According to ML-DFT-r2SCAN, VRhPtZn [P4mm] has a modulus of elasticity in shear of 92 GPa. At the ML-r2SCAN+rVV10 level, Li<sub>2</sub>Sr<sub>5</sub>Ca<sub>10</sub>Si<sub>4</sub>S<sub>18</sub> [P3m1] shows a modulus of elasticity in shear of 36.9 GPa. At the ML-r2SCAN+rVV10 level, Ba<sub>2</sub>Zn<sub>3</sub>Ga<sub>5</sub> [P1] shows a modulus of elasticity in shear of 33.5 GPa. At the ML-DFT-r2SCAN level, CoPd4Ta4 [I4/mmm] shows a modulus of elasticity in shear of 73 GPa. At the ML-DFT-r2SCAN level, La<sub>4</sub>Ge<sub>3</sub> [I-43d] shows a modulus of elasticity in shear of 30.1 GPa. According to ML-r2SCAN+U, MgTa<sub>4</sub>CoSn<sub>2</sub>O<sub>16</sub> [P2<sub>1</sub>] has a modulus of elasticity in shear of 87 GPa. At the ML-DFT-r2SCAN level, Sb4AsP3Pd8 [P3m1] shows a modulus of elasticity in shear of 30.9 GPa. According to ML-r2SCAN+U, Ni<sub>2</sub>FeO<sub>3</sub> [C2/c] has a modulus of elasticity in shear of 81 GPa. At the ML-DFT-r2SCAN level, InB<sub>3</sub>Se<sub>6</sub> [Ibam] shows a modulus of elasticity in shear of 14.7 GPa. At the ML-DFT-r2SCAN level, K2Nb6P3S6 [Pmc21] shows a modulus of elasticity in shear of 40.2 GPa. According to ML-DFT-r2SCAN, La<sub>3</sub>Ru<sub>2</sub>Zn<sub>2</sub>P<sub>4</sub> [P-3m1] has a modulus of elasticity in shear of 48.5 GPa. According to ML-DFT-r2SCAN, La<sub>2</sub>Pt<sub>4</sub>AlSi<sub>3</sub> [P-4m2] has a modulus of elasticity in shear of 47.9 GPa.